Estimates, from a fitted model

Table. ML-estimated bandgap [eV].
magnesium titanium iron oxide MgTi0.94Fe0.06O3 | 3.05
Cl3FeO9 | 3.00
Cu0.65Ga0.62Ge0.1925Si0.1925S2 | 2.48
K4MgAs1.2N0.8 (R-3m) | 1.07
NaTbTe3Se8 | 1.05
rubidium gadolinium zinc sulfide RbGdZnS3 | 3.62
Mg3Se2S (Cc) | 4.26
AsBaInO | 1.10
RbY0.4Sc0.6Te2O6 | 3.81
H8Ho2LiN3O15 | 4.46
Ga0.12Sc1.88Se3 (Fddd) | 1.41
ScTlTe1.9S0.1 | 0.63
zinc manganese gallium selenide Zn0.94Mn0.06Ga2Se4 | 2.42
calcium cobalt rhenium oxide Ca2CoReO6 (Fm-3m) | 0.74
Na4NiGe2Se6 | 1.74
BaSbSe3 | 1.38
CuGaS1.3Se0.7 | 2.15
europium iridium indium silicide EuIr4In2Si4 (I-42m) | 0.31
Na0.5Ag0.5FeW2O8 | 2.15
Si0.96CIr0.04 | 2.30
AsCdS3 | 2.38
potassium yttrium selenide KYSe2 | 3.27
BaGa2Te4 | 1.41
Lu0.73Gd0.27PO4 | 7.90